Within ML-r²SCAN, iodine in cobalt at 400 K is found to have a grain boundary segregation free energy of -1.30 eV.
Within ML-r2SCAN+rVV10, the (0001) surface of MoN2 (space group P63/mmc) is found to have an ionization potential (IP) of 6.73 eV.
Within ML-r²SCAN, the La-Fe compound La4Fe (space group R3) is found to have an electrical resistivity at 300 K of 237 μΩ-cm.
a wurtz-kesterite Cu2ZnSnS4(010) slab was studied in ML-r²SCAN, where its surface energy equals 0.40 J m⁻².